# Neural-network predictions for materials that may not exist (not simulated directly)

ML-r2SCAN+rVV10 run on BaSrErGeN in P21/m, at 300 K finished: median mean free path (MFP) of heat-conducting phonons = 19.1 nm
ML-r2SCAN+rVV10 run on SrK4P2S8 in Ibam, at T = 300 K finished: median mean free path (MFP) of heat-conducting phonons = 6.0 nm
ML-r2SCAN+rVV10 run on GaCdAsS in R3m, at T = 300 K finished: median mean free path (MFP) of heat-conducting phonons = 122 nm
ML-r2SCAN+U run on MnSr6O8 in Fm-3m, at T = 300 K finished: median mean free path (MFP) of heat-conducting phonons = 52 nm
ML-DFT (r2SCAN) run on Al3Y4Ac3Te7O20 in P-1, at T = 300 K finished: median mean free path (MFP) of heat-conducting phonons = 30.4 nm
ML-r2SCAN+U run on Na4Mn3Sb2O10 in P-1, at 300 K finished: median mean free path (MFP) of heat-conducting phonons = 21.8 nm
ML-DFT (r2SCAN) run on PdP2S6 in C2/c, at T = 300 K finished: median mean free path (MFP) of heat-conducting phonons = 49 nm
ML-DFT (r2SCAN) run on SrH2 (strontium dihydride) in P-6m2, at T = 300 K finished: median mean free path (MFP) of heat-conducting phonons = 29.9 nm
ML-r2SCAN+rVV10 run on CsScS2 in P63/mmc, at 300 K finished: median mean free path (MFP) of heat-conducting phonons = 19.6 nm
ML-DFT (r2SCAN) run on Pt2InLu2O8 in P2_1, at T = 300 K finished: median mean free path (MFP) of heat-conducting phonons = 57 nm
ML-DFT (r2SCAN) run on BP (boron monophosphide) in P6_3mc, at T = 300 K finished: median mean free path (MFP) of heat-conducting phonons = 529 nm
ML-r2SCAN+U run on Fe4Cu3AcO12 in Im-3, at T = 300 K finished: median mean free path (MFP) of heat-conducting phonons = 88 nm
ML-r2SCAN+rVV10 run on TaCs3Se4 in Pnma, at T = 300 K finished: median mean free path (MFP) of heat-conducting phonons = 4.7 nm
ML-DFT (r2SCAN) run on RbB2F7 in P1, at T = 300 K finished: median mean free path (MFP) of heat-conducting phonons = 1.70 nm
ML-DFT (r2SCAN) run on BaGa4O7 in C2/c, at 300 K finished: median mean free path (MFP) of heat-conducting phonons = 43 nm
ML-r2SCAN+rVV10 run on Bi3YS6 in P2_1/m, at T = 300 K finished: median mean free path (MFP) of heat-conducting phonons = 20.0 nm
ML-DFT (r2SCAN) run on wurtzite boron antimonide, at T = 300 K finished: median mean free path (MFP) of heat-conducting phonons = 529 nm
ML-r2SCAN+U run on SrV2O6 (strontium metavanadate) in P-1, at T = 300 K finished: median mean free path (MFP) of heat-conducting phonons = 15.6 nm
ML-r2SCAN+rVV10 run on MgSrBaSbP in Cmc2_1, at T = 300 K finished: median mean free path (MFP) of heat-conducting phonons = 34.2 nm
ML-r2SCAN+rVV10 run on Mg(ClO4)2 in R-3, at 300 K finished: median mean free path (MFP) of heat-conducting phonons = 10.6 nm
ML-r2SCAN+U run on CoSiTeSO4 in P1, at T = 300 K finished: median mean free path (MFP) of heat-conducting phonons = 20.6 nm
ML-r2SCAN+U+rVV10 run on Sc2Ir3Br5O5 in P-1, at 300 K finished: median mean free path (MFP) of heat-conducting phonons = 35.4 nm
ML-r2SCAN+U run on WCrAlO6 in P4_2nm, at T = 300 K finished: median mean free path (MFP) of heat-conducting phonons = 98 nm
ML-r2SCAN+U run on PuO2(SO4) (plutonyl(VI) sulfate) in P2_1/c, at T = 300 K finished: median mean free path (MFP) of heat-conducting phonons = 13.8 nm